These notes report only estimates from a machine-learned model of what the named methods would give, not calculations or measurements. Some random noise has been added.

Note that the ML-predicted HSE06 pairing energy (isolated defects minus complex) for neutral pair from neutral constituents for Si on Se's site next to interstitial Ta in zinc-blende ZnSe (F-43m) is about 3.9 eV.
For reference, the ML-predicted r2SCAN+rVV10 relaxed work of adhesion for a layer of Ga(010) on a substrate of CoSi(001) with S at 5.2 atoms per nm² sandwiched between them (remark: this method has passed no lab check, and failed one on pairs that react) is about 1.67 J/m2.
We report the ML-predicted HSE06 binding energy (positive if they attract) (between neutral defects) for the complex formed by strontium substituting for hafnium and an interstitial hydrogen atom (Sr_Hf–H_i) in hafnon (HfSiO4) as 5.8 eV.
The ML-predicted r²SCAN prediction for the segregation energy (dopant energy at the best interface site minus that inside the semiconductor) of an interstitial C atom where GdSi2 meets Si(110) (remark: an idealized interface) is about -2.3 eV.
Turning to a film of Au(001) on rutile-type GeO2(100) with an amount of F equivalent to 0.44 ML at the interface (remark: not checked against measurements), the ML-predicted r²SCAN relaxed film-substrate work of separation amounts to 1.0 J/m2.
In the ML-predicted HSE06 description of a complex of a Bi substitutional on C and a N substitutional on C in 4H-carborundum, the binding energy (neutral defects, positive if bound) is about 1.4 eV.
